Estimates, from a fitted model

Columns: ML-estimated static dielectric constant; ML-estimated band gap [eV]; ML-estimated Debye temperature [K]
SnMoAs2P2O13 | 11.3, 2.98, 320
VPbSbO5 | 22.7, 2.30, 290
Sr0.5Ba1.5InNbLa0.036O6.054 | 30.5, 3.63, 440
Rb2RuCl6 | 6.6, 1.71, 150
Sr9PdNb6NiO27 | 32.1, 2.57, 450
AgTa0.2Nb0.8O3 | 209, 2.78, 370
PrDyIn2O6 | 17.5, 3.72, 410
BrCl | 4.03, 2.50, 130
MgTiNb2O8 (P2/c) | 25.1, 3.71, 540
Mg0.06Ga1.94O3 | 11.2, 5.07, 560
HSn2LaO6 | 16.0, 3.91, 440
Ca3Li5P2V3O18 | 8.8, 3.50, 500
Rb4IrO4 | 8.8, 1.07, 190
NdIO | 12.2, 4.45, 200
IrSeO4 | 8.8, 1.94, 300
Sr0.01Co0.99Rh2O4 | 10.9, 1.95, 410